Estimated by a model fitted to DFT

We ran ML-estimated r2SCAN+rVV10 on the HfSi$_2$(010) [Cmcm]/NiAs(10-10) [P6$_3$/mmc] interface and found that its ideal work of separation (W$_{sep}$) is 2.7 J/m^2. We ran ML-estimated r2SCAN+rVV10 on the Be(0001) [P6$_3$/mmc]/Cu$_2$ZnSiS$_4$(010) [Pmn2$_1$] interface (remark: this method failed a lab check: work of separation) and found that its ideal work of separation (W$_{sep}$) is 0.8 J/m^2. When the WTe$_2$(001) [Pmn2$_1$]/Nb$_3$B$_2$(110) [P4/mbm] interface is calculated with ML-estimated r2SCAN+rVV10, the ideal work of separation (W$_{sep}$) is 1.8 J/m^2. When Ti(0001) on LiGaO2(010) (β-NaFeO2 structure) is calculated with ML-estimated r2SCAN+rVV10 (remark: this method failed a lab check: a work of adhesion's change between two substrates), the separation work is 3.7 J/m^2. We ran ML-estimated r2SCAN+rVV10 on I4/mmm TiGa3(112) on C2/c BiVO4(010) (remark: this method failed a lab check: work of separation) and found that its ideal work of separation (W$_{sep}$) is 1.5 J/m^2. We ran ML-estimated r2SCAN+rVV10 on Fm-3m CaS(100) on Cmce LaOS(201) and found that its ideal work of separation (W$_{sep}$) is 0.8 J/m^2. We ran ML-estimated r2SCAN+rVV10 on the Sm(0001) [P6$_3$/mmc]/TaSb$_2$(20-1) [C2/m] interface and found that its ideal work of separation (W$_{sep}$) is 2.4 J/m^2. We ran ML-estimated r2SCAN+rVV10 on the WC(10-11) [P-6m2]/HfTe$_3$(001) [P2$_1$/m] interface and found that its ideal work of separation (W$_{sep}$) is 2 J/m^2. When the Ru$_5$Si$_3$(010) [Pbam]/AlAs(100) [F-43m] interface is calculated with ML-estimated r2SCAN+rVV10 (remark: this method failed a lab check: work of separation), the ideal work of separation (W$_{sep}$) is 2.6 J/m^2. We ran ML-estimated r2SCAN+rVV10 on the NbAs(101) [I4$_1$md]/BaF$_2$(110) [Fm-3m] interface (remark: this method failed a lab check: work of separation) and found that its ideal work of separation (W$_{sep}$) is 0.8 J/m^2. When I4/mmm TiGa3(101) on I41/amd ZrSiO4(110) is calculated with ML-estimated r2SCAN+rVV10 (remark: this method failed a lab check: work of separation), the ideal work of separation (W$_{sep}$) is 1.2 J/m^2. When F-43m NiMnSb(111) on P4/mmm FePt(101) is calculated with ML-estimated r2SCAN+rVV10, the ideal work of separation (W$_{sep}$) is 3.5 J/m^2.